Q: What does ML-r2SCAN meta-GGA give for Rh5FeZr6 (space group Cmmm)?
A: The plasma energy is 4.5 eV.